* sodium zinc fluoride (Na2Zn3F8) (space group C2/m): ML-r²SCAN electron effective mass 0.5 electron masses
* TaCu2LaRa2O8 (space group P4/mmm): ML-r²SCAN electron effective mass 0.9 electron masses
* Na2InAlTe4 (space group I-4): ML-r2SCAN+rVV10 electron effective mass 0.3 electron masses
* manganese scandium oxide (MnSc2O4) (space group C2/m): ML-r²SCAN electron effective mass 1.3 electron masses
* potassium lithium plutonium bromide (KLiPuBr6) (space group P-31c): ML-r2SCAN+rVV10 electron effective mass 31 electron masses
* Tl2AmNa2Rb3Cl8F6 (space group P-1): ML-r2SCAN+rVV10 electron effective mass 6 electron masses
* calcium mercury bromide (CaHg3Br8) (space group R-3m): ML-r2SCAN+rVV10 electron effective mass 0.4 electron masses
* C16BrN3O8F44 (space group P21/c): ML-r2SCAN+rVV10 electron effective mass 34 electron masses
* ordered Rb0.5Na1.5Se (space group P-4m2): ML-r²SCAN electron effective mass 0.27 electron masses
* ZnNaCl2F (space group P2_1/m): ML-r2SCAN+rVV10 electron effective mass 0.5 electron masses
* O4H16Ga2MnN4S4 (space group C2/c): ML-r2SCAN+rVV10 electron effective mass 0.7 electron masses
* copper zinc tin sulfide (Cu2ZnSnS4) (space group P-42c): ML-r2SCAN+rVV10 electron effective mass 0.14 electron masses
* magnesium cadmium zinc selenide (MgCdZn2Se4) (space group I-42m): ML-HSE06 with spin-orbit coupling where it matters, over all directions electron effective mass 0.16 electron masses
* C6H8AuN3 (space group C2/m): ML-r²SCAN electron effective mass 1.1 electron masses
* europium tantalum oxide (EuTa7O19) (space group P6_322): ML-r²SCAN electron effective mass 24 electron masses
* Ni3FeZn3As4O17 (space group P1): ML-r2SCAN+U electron effective mass 0.4 electron masses
* bismuth gallium oxide (BiGaO3) (space group Cmcm): ML-r²SCAN electron effective mass 0.5 electron masses
* SrCuSF (space group P4/nmm): ML-r²SCAN electron effective mass 0.4 electron masses
* Cu2Fe2Cs4Br3Cl9 (space group Fm-3m): ML-r2SCAN+U+rVV10 electron effective mass 2.1 electron masses
* sodium iridium fluoride (Na6IrF12) (space group R-3): ML-r²SCAN electron effective mass 26 electron masses
* strontium magnesium beryllium hydride (SrMgBe2H8) (space group P2_1/m): ML-r²SCAN electron effective mass 0.8 electron masses
* YTi3Mn9MoO26 (space group P-1): ML-r2SCAN+U electron effective mass 3 electron masses
* lithium yttrium tungstate (LiYW2O8) (space group P-1): ML-r²SCAN electron effective mass 6 electron masses
* barium chromium oxide (Ba2CrO4) (space group P2_1/m): ML-r2SCAN+U+rVV10 electron effective mass 4 electron masses
* NiFeNbMg2O6 (space group P-3m1): ML-r2SCAN+U electron effective mass 2.5 electron masses
* sodium calcium sulfide (Na2CaS2) (space group R-3m): ML-HSE06 with spin-orbit coupling where it matters, over all directions electron effective mass 0.4 electron masses
* AgLuP2S6 (space group P-31c): ML-r2SCAN+rVV10 electron effective mass 1.5 electron masses
* C16H12Cu2SbI4N2O (space group C2/c): ML-r2SCAN+rVV10 electron effective mass 8 electron masses
* CeCu2Br2Cl4 (space group C2/m): ML-r2SCAN+rVV10 electron effective mass 37 electron masses
* sodium lithium technetium oxide (Na7LiTc2O8) (space group P3m1): ML-r²SCAN electron effective mass 11 electron masses
* Mg5ZnSb2As2 (space group P3m1): ML-r²SCAN electron effective mass 0.26 electron masses
* PbAlO3 (space group P4mm): ML-r2SCAN+U electron effective mass 0.5 electron masses